These calculated values have been blurred a little, so none is exact.

Note on He diffusing interstitially in polar orthorhombic HfO2 (neutral charge state): migration energy barrier along the [0 0 1] direction with approximate r²SCAN is about 0.97 eV.
Entry for Ca incorporated on the Hf sublattice neighboring S incorporated on the O sublattice in monoclinic HfO2: approximate HSE06 metastable ε(+2/+1) − Ev = 2.2 eV.
Based on approximate HSE06, the solute segregation energy ΔE_seg referenced to a bulk-like site in Si for Li in an interfacial interstitial site of the Si0.5Ge0.5/Si(110) heterostructure (at a coverage of 1.19 × 10¹⁴ atoms cm⁻²) (remark: the alloy is an ordered stand-in) is estimated at -0.08 eV.
The approximate HSE06 prediction for the segregation energy from bulk Si0.25Ge0.75 of Ga substituting for Ge or Si at the interface of Ge grown on Si0.25Ge0.75(001) (at a coverage of 1.59 × 10¹⁴ atoms cm⁻²) (remark: the alloy is an ordered stand-in) is about 0.0 eV.
For a system consisting of Ca incorporated on the La sublattice neighboring a missing O atom in rhombohedral AlLaO3 (R-3c, No. 167), the approximate HSE06 binding energy of the complex for (Ca_La-v_O)⁰ from Ca_La⁻¹ + v_O⁺¹ (positive if bound) is 0.24 eV.
The binding energy of the complex for (Sn_Ga-W_In)⁺⁴ from Sn_Ga⁺¹ + W_In⁺³ (positive if bound) obtained with approximate HSE06 for Sn incorporated on the Ga sublattice neighboring W incorporated on the In sublattice in ZnGaInO4 (P2/m, No. 10, long-range-ordered alloy) (remark: Sn_Ga–W_In(+4) can rearrange into a lower defect; Sn_Ga–W_In(+4) may not be converged; W_In(+3) may not be converged) is about -1.05 eV.
Applied to N migration by the vacancy mechanism in ZnSe (F-43m, zinc-blende, on Se's site, paired with a vacancy of Se, charge -1), approximate HSE06 gives the Em (3D) as 3.01 eV.
As for Te migration by the vacancy mechanism in InGaAs2 (P-4m2, ordered zinc-blende, on As's site, paired with a vacancy of As, charge +2) (remark: The guest and the vacancy have formal charges of one sign, so they may repel, and be kept together only by the definition; In r2SCAN, at the highest saddle, a mostly filled level lies 0.22 eV above the host's conduction edge, so with that method's gap the defect may not hold this charge there), the migration barrier in the (0 0 1) plane with approximate HSE06 comes out at about 2.56 eV.
With exchange and correlation described by approximate r²SCAN, the segregation energy per defect for a Σ27(552) grain boundary in Mo, second form, with its roomy atom taken out is -0.44 eV.
For O on the N site neighboring a H interstitial defect in sinoite (Si2N2O) (remark: the host may rearrange around O_N–H_i(-2)), the ε(0/-2) − Ev at the approximate r²SCAN level of theory is 4.92 eV.
For vacancy-assisted diffusion of substitutional Sn on Ga sites in GaSb (2- charge state), we find the approximate HSE06 Em (3D) to be 1.8 eV.
The ε(+1/-2) − Ev obtained with approximate r²SCAN for Hf incorporated on the Al sublattice neighboring a missing Al atom in rhombohedral AlLaO3 (remark: the host may rearrange around Hf_Al–v_Al(+1)) is about -0.15 eV.
In approximate HSE06, the binding energy of the complex for neutral pair from neutral constituents (positive if bound) associated with B incorporated on the Si sublattice neighboring a missing N atom in Si2N2O (Cmc2_1, No. 36) (remark: B_Si–v_N can rearrange into a lower defect; v_N(0) can rearrange into a lower defect; v_N can rearrange into a lower defect) is 5.30 eV.
